Learned estimates of DFT results for known or invented materials.

ZnPb2Nb (Cmc21, No. 36) was studied in ML-DFT-r2SCAN, where its least unscreened plasma energy over polarisations equals 2.36 eV.
Within ML-DFT-r2SCAN, HfZrGe2Ir2Rh2 (Imm2, No. 44) is found to have a least unscreened plasma energy over polarisations of 2.23 eV.
Within ML-DFT-r2SCAN, Ta7Tc (Cmmm) is found to have a least unscreened plasma energy over polarisations of 5.04 eV.
Au24BiSn6Ga2 (P4mm, No. 99) was studied in ML-DFT-r2SCAN, where its least unscreened plasma energy over polarisations equals 4.57 eV.
Within ML-r²SCAN+rVV10, Ca2InBi5 (I4/mmm) is found to have a least unscreened plasma energy over polarisations of 5.75 eV.
Within ML-DFT-r2SCAN, Co3B (Cmcm, No. 63) is found to have a least unscreened plasma energy over polarisations of 4.43 eV.
Al2Ga4Ca3 (C2/m, No. 12) was studied in ML-DFT-r2SCAN, where its least unscreened plasma energy over polarisations equals 2.45 eV.
GaInSr6 (I4/mmm, No. 139) was studied in ML-DFT-r2SCAN, where its least unscreened plasma energy over polarisations equals 2.94 eV.